Neural-network predictions (not first-principles results).

Tm3Pt (Pnma); ML-r2SCAN (remark: without LO-TO splitting); top optical phonon: 154 cm⁻¹
Mg2HgV2O8 (Cmce); ML-r²SCAN+U (remark: without LO-TO splitting); top optical phonon: 927 cm⁻¹